Rough figures, taken from calculations and perturbed at random

Formula, Symmetry, System, Theory, Remark, Result
baddeleyite-type hafnium oxide, -, indium–hydrogen complex (In_Hf–H_i), approximate HSE06 hybrid DFT, -, binding energy (positive if they attract) (between neutral defects) 5.47 eV
silicon-I, -, palladium–hydrogen complex (Pd_Si–H_i), approximate HSE06 hybrid DFT, -, binding energy (positive if they attract) (Pd_Si(-1) + H_i(+1) → Pd_Si–H_i(0)) 1.62 eV
alpha-alumina, -, carbon–titanium complex (CO–TiAl), approximate HSE06 hybrid DFT, -, transition level above valence band (-1/-2) 6.27 eV
rutile tin dioxide, P42/mnm, "interstitial sodium (Na_i) diffusion, charge state +1", approximate r2SCAN meta-GGA, -, migration barrier (along [0 0 1]) 0.27 eV
4H-silicon carbide, -, boron–vacancy complex (BSi–VSi), approximate HSE06 hybrid DFT, B_Si–v_Si can rearrange into a lower defect; v_Si can rearrange into a lower defect, binding energy (positive if they attract) (B_Si(-1) + v_Si(0) → B_Si–v_Si(-1)) 0.33 eV
wurtzite aluminum nitride, P63mc, "interstitial titanium (Ti_i) diffusion, charge state +2, unpaired electrons: 2", approximate HSE06 hybrid DFT, "r2SCAN's barrier changed by +0.32 eV from the smaller supercell to the larger, so it may not be converged in the cell's size; The lowest form's or the saddle's largest moves, in the smaller cell and then in HSE06, add up to over 0.8 Å, so HSE06's value is less sure", migration barrier (within the (0 0 1) plane) 2.66 eV
β-Ga2O3, C2/m, In on Ga's site next to a vacancy of Ga, approximate HSE06 hybrid DFT, In_Ga–v_Ga can rearrange into a lower defect; v_Ga can rearrange into a lower defect, binding energy (positive if they attract) (In_Ga(0) + v_Ga(-1) → In_Ga–v_Ga(-1)) 0.84 eV
zinc-blende Si0.5Ge0.5, -, "tin–vacancy complex (SnGe–VGe), an ordered alloy", approximate HSE06 hybrid DFT, Sn_Ge–v_Ge(0) can rearrange into a lower defect; Sn_Ge–v_Ge(-1) can rearrange into a lower defect, transition level below conduction band (0/-1) 0.71 eV
sinoite (disilicon dinitride oxide), -, aluminum–carbon complex (AlSi–CN), approximate HSE06 hybrid DFT, -, transition level above valence band (-1/-2) 3.75 eV
α-quartz SiO2, P3221, F on O's site next to F on O's site, approximate HSE06 hybrid DFT, -, binding energy (positive if they attract) (F_O(+1) + F_O(+1) → F_O–F_O(+2)) -0.75 eV
monoclinic ordered Hf0.5Zr0.5O2, Pc, "nitrogen–scandium complex (NO–ScHf), an ordered alloy", approximate HSE06 hybrid DFT, the host may rearrange around N_O–Sc_Hf(+4); the host may rearrange around N_O(+7); N_O(+7) may not be converged; the host may rearrange around Sc_Hf(+1), binding energy (positive if they attract) (Fermi level at the host's own trapped hole's level) 0.44 eV
h-boron nitride, -, nitrogen–vacancy complex (NB–VB), approximate HSE06 hybrid DFT, v_B can rearrange into a lower defect, binding energy (positive if they attract) (N_B(0) + v_B(-1) → N_B–v_B(-1)) 1.31 eV
bixbyite In2O3, Ia-3, interstitial F, approximate HSE06 hybrid DFT, F_i can rearrange into a lower defect, transition level above valence band (0/-1) 0.58 eV
hafnon (hafnium silicate), -, yttrium–yttrium complex (YHf–YHf), approximate HSE06 hybrid DFT, -, binding energy (positive if they attract) (Y_Hf(-1) + Y_Hf(-1) → Y_Hf–Y_Hf(-2)) -0.01 eV
wurtzite gallium nitride, -, manganese–oxygen complex (MnGa–ON), approximate HSE06 hybrid DFT, -, binding energy (positive if they attract) (between neutral defects) 2.21 eV
zinc-blende AlAs, F-43m, vacancy of Al next to a vacancy of As, approximate HSE06 hybrid DFT, v_Al can rearrange into a lower defect, binding energy (positive if they attract) (v_Al(0) + v_As(+1) → v_Al–v_As(+1)) 2.4 eV
diamond-cubic carbon, Fd-3m, "interstitial manganese (Mn_i) diffusion, charge state +1", approximate r2SCAN meta-GGA, -, migration barrier (in all three dimensions) 1.82 eV
monoclinic zirconia, -, lanthanum–vacancy complex (LaZr–VO), approximate HSE06 hybrid DFT, -, binding energy (positive if they attract) (La_Zr(-1) + v_O(-1) → La_Zr–v_O(-2)) 0.13 eV
zinc-blende gallium arsenide, F-43m, indium–oxygen complex (InGa–OAs), approximate HSE06 hybrid DFT, the host may rearrange around O_As(-1), binding energy (positive if they attract) (In_Ga(0) + O_As(-1) → In_Ga–O_As(-1)) 1.03 eV
beta-silicon nitride, P63/m, germanium–titanium complex (GeSi–TiSi), approximate HSE06 hybrid DFT, Ge_Si–Ti_Si(-3) has rearranged away from the named sites; some electrons of Ge_Si–Ti_Si(-3) may be the host's own, binding energy (positive if they attract) (Ge_Si(-2) + Ti_Si(-1) → Ge_Si–Ti_Si(-3)) -0.89 eV